Approximate values from a learned model for materials that may not exist (not first-principles results):

ML-r2SCAN+rVV10 with HSE06 band edges run on iron(110) bonded to rock salt-structured lithium fluoride (001) finished: Φ_Bn = 5.75 eV